Compound  Space group  Case  Theory  Remark  Result
P63/mmc Ta3AlC2(0001) on P-3m1 La2O2S(0001), fit 2  -  -  ML-r2SCAN+rVV10 with HSE06 band edges  this method failed a lab check  E_c − E_F at the interface 0.70 eV
HfPt3 on 4H-SiC(000-1)  -  -  ML-r2SCAN with HSE06 band edges  this method failed a lab check  E_c − E_F at the interface 1.09 eV
Sc2MnSi2  P4/mbm  -  ML-r2SCAN meta-GGA  -  K_0 99 GPa
CaAl2O4  P6322  -  ML-r2SCAN+rVV10  -  formation enthalpy -3.33 eV/atom
BiLiSe2  R-3m  Li_Bi center  ML-r2SCAN with HSE06 band edges  further charges may be stable  (+1/0) thermodynamic transition level above the valence band edge 0.15 eV
ordered Ba1.5Ca0.5TcN3  P6_3mc  -  ML-r2SCAN meta-GGA  -  shear modulus of elasticity 28.5 GPa
C5H4Br2CuNb  P2_1/c  -  ML-HSE06 hybrid DFT  -  predicted bandgap energy 1.68 eV
CsWO3F  P-1  (1-10) surface  ML-r2SCAN meta-GGA  -  ionization energy 6.60 eV
Ti2O7Se  P2/c  -  ML-r2SCAN+rVV10  -  formation enthalpy -2.22 eV/atom
β-Ga0.75Al1.25O3/β-Al0.25In0.25Ga1.5O3 heterojunction, coherently strained to (001)-oriented β-Ga2O3  -  -  an ML model of a dielectric-dependent hybrid with spin–orbit coupling  this method failed a lab check  VBO (first layer − the second layer) -0.20 eV
Rb3Ag2GaSe4  P21/c  -  ML-r2SCAN+rVV10  -  formation enthalpy -0.93 eV/atom
β-Ga1.75In0.25O3/β-Al0.25In0.5Ga1.25O3 heterojunction, coherently strained to (010)-oriented β-Al0.5In0.5GaO3  -  -  an ML model of a dielectric-dependent hybrid with spin–orbit coupling  this method failed a lab check  CBO (second layer − the first layer) -0.01 eV
ordered Cd0.5Zn0.5P2  Cc  (010) surface plane  ML-r2SCAN meta-GGA  -  γ_surf 0.76 J/m²
Ga2BAs3O12  P-1  (010) surface plane  ML-r2SCAN meta-GGA  -  γ_surf 0.56 J/m²
double perovskite PtZnLa2O6  -  Eu_La center, in the growth regime where the defect forms most readily  ML-r2SCAN with HSE06 band edges  further charges may be stable  defect formation enthalpy with the Fermi energy at midgap 0.21 eV
ordered RbPbAs0.5P0.5  P3m1  -  ML-r2SCAN+rVV10  -  predicted bandgap energy 0.57 eV
Ni5CaSb3  Cmcm  -  ML-r2SCAN, quasi-harmonic to first order  -  mean linear thermal expansion coefficient at 300 K from r2SCAN 13.9 10⁻⁶/K
C66Ti26N8 glass (2.196 g/cc)  -  -  ML-r2SCAN+rVV10  a learned potential made the glass  ΔE_f -0.13 eV/atom
HfAlFeO5  C2/m  -  ML-r2SCAN+U  -  predicted bandgap energy 2.69 eV
orthorhombic Zn2SnO4 (001) [spinel (100)]/monoclinic SrSiO3 (11-1) stack  -  -  ML-r2SCAN+rVV10  this method failed a lab check  work of separation W_sep 1.07 J/m²
Pnnm FeSe2(101) on I41/amd ScVO4(100)  -  -  ML-r2SCAN+rVV10 with HSE06 band edges  -  VBO (film − the substrate) 3.15 eV
P42/mnm GeO2(100) on Cmcm BaZnOS(010)  -  -  ML-r2SCAN+rVV10 with HSE06 band edges  -  VBO (film − the substrate) -2.26 eV
MoAgTi3Sc2S7  P3m1  (11-20) surface plane  ML-RPBE  -  ΔE_H (RPBE) -0.42 eV
W  Im-3m  dilute Nb solute  ML-r2SCAN meta-GGA  -  impurity solution energy relative to its pure element -0.31 eV
Tl (0001)/monolayer BiOBr junction  -  -  ML-r2SCAN+rVV10  -  work per unit area to rigidly separate the interface 0.34 J/m²
SrPr3Cu4  Pmmm  -  ML-r2SCAN+rVV10  4f levels left out  predicted bandgap energy 0.00 eV
ZrCr3Cl2F6  C2/m  -  ML-HSE06 hybrid DFT  -  predicted bandgap energy 2.37 eV
IrZn7  P-1  (001) surface plane  ML-r2SCAN meta-GGA  -  γ_surf 0.93 J/m²
VMn2S4  P4/mmm  -  ML-HSE06 hybrid DFT  -  predicted bandgap energy 0.07 eV
ZnTe0.75S0.25/Cd0.375Zn0.625Se heterojunction, coherently strained to (001)-oriented InAs  -  -  ML-HSE06 with spin–orbit coupling  this method failed a lab check  CBO (second layer − the first layer) -0.64 eV
Mg3Te2  R32  (10-11) surface plane  ML-r2SCAN meta-GGA  -  r²SCAN ΔE_ads(H) -0.23 eV
MgS0.4375Se0.5625/In0.5625Al0.0625Ga0.375As on GaSb(001)  -  -  ML-HSE06 with spin–orbit coupling  this method failed a lab check  CBO (second layer − the first layer) -1.19 eV